Estimated by a model fitted to DFT

Q: What does ML-r2SCAN+rVV10 give for the Ba2Nb5O9(001) [P4/mmm]/WC(11-20) [P-6m2] interface?
A: The interfacial work of separation is 2 J m⁻².